{"formula": "Tb5TaNbGa2Ge5", "sg": "I4/mcm", "xc": "ML-r2SCAN", "ρλ along the worst axis [×10⁻¹⁶ Ω m²]": 48.3}
{"formula": "Ge8Pd3PtPb", "sg": "Pm-3m", "xc": "ML-r2SCAN", "average volume per atom [Å3/atom]": 18.8}
{"formula": "HfAlKS4", "sg": "Imma", "case": "at 300 K", "xc": "ML-r2SCAN", "isochoric heat capacity Cv [MJ/(m³ K)]": 1.55}
{"formula": "Rh5Fe4Te", "sg": "P4/mmm", "xc": "ML-r2SCAN", "g(E_F) [per eV per atom]": 0.523}
{"formula": "η′-Cu6Sn5(001) on a tetragonal ZrSiS(001) substrate", "xc": "ML-r2SCAN+rVV10", "contact potential difference V_CPD [eV]": -0.34}
{"formula": "TaW5", "sg": "Cm", "xc": "ML-r2SCAN", "minimum principal-axis bare plasma energy ħω_p,min [eV]": 6.41}
{"formula": "Cr4WZr", "sg": "Pm", "xc": "ML-r2SCAN", "imaginary part of the dielectric function at 633 nm": 38.2}
{"formula": "Y6SiSb2S3", "sg": "C2/m", "xc": "ML-r2SCAN+rVV10", "elastic constant C33 [GPa]": 134}
{"formula": "Ga4NiRu", "sg": "Cmcm", "xc": "ML-r2SCAN", "ρλ along the worst axis [×10⁻¹⁶ Ω m²]": 30.9}
{"formula": "TiAl2ZnO6", "sg": "C2/c", "xc": "ML-r2SCAN", "elastic constant C66 [GPa]": 46.7}
{"formula": "Co9Si4H2", "sg": "Fmm2", "xc": "ML-r2SCAN", "magnetic moment per atom [μB/atom]": 0.364}
{"formula": "BaLi2(CO3)2", "sg": "P-3", "xc": "ML-r2SCAN+rVV10", "ab-plane effective electron mass [m_0]": 0.91}
{"formula": "Ni4Te11Pd12Rh2", "sg": "I4/mmm", "xc": "ML-r2SCAN", "elastic constant C12 [GPa]": 87}
{"formula": "Au5PdZn2Ta2Y4", "sg": "P2/m", "xc": "ML-r2SCAN", "imaginary part of the interband dielectric function at 1 eV": 35.9}
{"formula": "Pd3Co2ZnMn6", "sg": "C2", "xc": "ML-r2SCAN", "elastic constant C11 [GPa]": 207}
{"formula": "PtY2SeO7", "sg": "P21", "case": "at 300 K", "xc": "ML-r2SCAN", "median v_g of heat-carrying phonons [km s⁻¹]": 2.64}